Task: estimate the ML-r2SCAN+rVV10 result for Nb$_{3}$Tl$_{5}$Se$_{6}$ in R32.
Answer: ν 0.315